Estimated by a model fitted to DFT

crystal, space group, case, functional, result
wurtzite GaN, P63mc, interstitial Fe next to interstitial Ga, ML-HSE, complex binding energy for neutral pair from neutral constituents (positive means attraction) 0.96 eV
C-type scandium oxide, -, fluorine-selenium pair (F_O–Se_O), estimated HSE, complex binding energy for F_O⁺ + Se_O⁰ → (F_O–Se_O)⁺ (positive means attraction) 0.26 eV
bixbyite indium oxide, Ia3̄, carbon-copper pair (C_O–Cuᵢ), estimated HSE, complex binding energy for Fermi level at the host's own trapped hole's level (positive means attraction) -3.65 eV
α-quartz silica, P3₂21, gallium-iron pair (Ga_Si–Feᵢ), estimated HSE, complex binding energy for Ga_Si⁻ + Feᵢ⁺ → (Ga_Si–Feᵢ)⁰ (positive means attraction) 1.48 eV
zinc-blende Si₀.₅Ge₀.₅, -, "fluorine-phosphorus pair (F_Ge–P_Si), alloy in an ordered configuration", ML-HSE, complex binding energy for F_Ge⁻ + P_Si⁺ + 2 e⁻ → (F_Ge–P_Si)²⁻ (positive means attraction) 1.5 eV
diamond cubic silicon, Fd3̄m, rhenium-copper pair (Re_Si–Cuᵢ), ML-predicted HSE, complex binding energy for Re_Si⁰ + Cuᵢ⁰ → (Re_Si–Cuᵢ)⁰ (positive means attraction) 0.96 eV
beta-silicon nitride, P6₃/m, carbon-tin pair (C_N–Sn_Si), ML-predicted HSE, complex binding energy for C_N⁻ + Sn_Si⁰ → (C_N–Sn_Si)⁻ (positive means attraction) 0.16 eV
4H-silicon carbide, -, fluorine-fluorine pair (F_C–F_C), ML-HSE, complex binding energy for F_C⁺ + F_C³⁺ → (F_C–F_C)⁴⁺ (positive means attraction) 0.11 eV
zinc-blende gallium arsenide, F4̄3m, calcium-vacancy pair (Ca_Ga–V_Ga), ML-estimated HSE, complex binding energy for Fermi energy at the valence band edge (positive means attraction) 1.02 eV
2H-tungsten diselenide, P6₃/mmc, molybdenum-manganese pair (Mo_W–Mnᵢ), ML-estimated HSE, complex binding energy for neutral pair from neutral constituents (positive means attraction) 0.05 eV
monoclinic hafnium oxide, P2₁/c, niobium-fluorine pair (Nb_Hf–Fᵢ), estimated HSE, complex binding energy for neutral pair from neutral constituents (positive means attraction) 2.83 eV
m-zirconia, -, silicon-hydrogen pair (Si_Zr–Hᵢ), ML-HSE, complex binding energy for Si_Zr⁰ + Hᵢ⁺ → (Si_Zr–Hᵢ)⁺ (positive means attraction) 0.7 eV
wurtzite BeO, P63mc, As on O's site next to Zn on Be's site, ML-predicted HSE, complex binding energy for neutral pair from neutral constituents (positive means attraction) 0.57 eV
w-aluminum nitride, -, strontium-sodium pair (Sr_Al–Naᵢ), surrogate HSE, complex binding energy for Sr_Al⁰ + Naᵢ⁺ → (Sr_Al–Naᵢ)⁺ (positive means attraction) 0.49 eV
diamond-cubic germanium, Fd3̄m, phosphorus-chromium pair (P_Ge–Crᵢ), ML-predicted HSE, complex binding energy for Fermi energy at the valence band edge (positive means attraction) -0.3 eV
InGaZnO4, P2/m, "Al on Zn's site next to Be on Zn's site, an ordered alloy", ML-estimated HSE, complex binding energy for Al_Zn⁺ + Be_Zn⁰ → (Al_Zn–Be_Zn)⁺ (positive means attraction) 0.04 eV
monoclinic gallium oxide, -, manganese-zinc pair (Mn_Ga–Zn_Ga), ML-predicted HSE, complex binding energy for Fermi level at the host's own trapped hole's level (positive means attraction) -0.09 eV
MgO, Fm-3m, Ca on Mg's site next to interstitial Cu, surrogate HSE, complex binding energy for Ca_Mg⁰ + Cuᵢ⁺ → (Ca_Mg–Cuᵢ)⁺ (positive means attraction) 0.1 eV
α-tin monoxide, -, carbon-carbon pair (C_O–C_O), ML-HSE, complex binding energy for Fermi energy at mid-gap (positive means attraction) 1.79 eV
h-BN, P63/mmc, Se on N's site next to interstitial F, ML-predicted HSE, complex binding energy for Fermi energy at the valence band edge (positive means attraction) -0.5 eV
zinc-blende ZnS, -, carbon-tantalum pair (C_S–Ta_Zn), ML-estimated HSE, complex binding energy for C_S²⁻ + Ta_Zn⁺ → (C_S–Ta_Zn)⁻ (positive means attraction) 1.53 eV
rutile (titanium dioxide), -, sulfur-titanium pair (S_O–Tiᵢ), ML-predicted HSE, complex binding energy for S_O⁰ + Tiᵢ⁺ → (S_O–Tiᵢ)⁺ (positive means attraction) 0.2 eV
cubic carbon (C), Fd3̄m, chlorine-lithium pair (Clᵢ–Liᵢ), estimated HSE, complex binding energy for Clᵢ⁻ + Liᵢ⁰ → (Clᵢ–Liᵢ)⁻ (positive means attraction) 2.44 eV
α-quartz germanium dioxide, P3₁21, aluminum-fluorine pair (Al_Ge–Fᵢ), ML-predicted HSE, complex binding energy for Fermi energy at the conduction band edge (positive means attraction) -0.76 eV
c-boron arsenide, -, lanthanum-potassium pair (La_B–Kᵢ), estimated HSE, complex binding energy for La_B⁰ + Kᵢ⁺ → (La_B–Kᵢ)⁺ (positive means attraction) 0.33 eV
cubic gallium antimonide, -, nitrogen-phosphorus pair (N_Sb–P_Ga), surrogate HSE, complex binding energy for N_Sb⁰ + P_Ga²⁺ → (N_Sb–P_Ga)²⁺ (positive means attraction) -0.15 eV
alpha-calcium fluoride, -, lithium-vacancy pair (Li_Ca–V_Ca), ML-predicted HSE, complex binding energy for neutral pair from neutral constituents (positive means attraction) 1.05 eV
α-alumina, -, nitrogen-nickel pair (N_O–Niᵢ), ML-predicted HSE, complex binding energy for N_O⁺ + Niᵢ²⁺ → (N_O–Niᵢ)³⁺ (positive means attraction) 0.46 eV
tetragonal SrTiO3, I4/mcm, La on Sr's site next to Zn on Ti's site, ML-predicted HSE, complex binding energy for neutral pair from neutral constituents (positive means attraction) 2.57 eV
ceria (CeO₂), Fm3̄m, magnesium-vacancy pair (Mg_Ce–V_O), ML-predicted HSE, complex binding energy for neutral pair from neutral constituents (positive means attraction) 4.78 eV
zinc-blende AlAs, F-43m, Ga on Al's site next to interstitial C, surrogate HSE, complex binding energy for neutral pair from neutral constituents (positive means attraction) 0.21 eV
zircon-type hafnium silicate, -, carbon-germanium pair (C_Si–Ge_Si), ML-HSE, complex binding energy for Fermi energy at the valence band edge (positive means attraction) -0.11 eV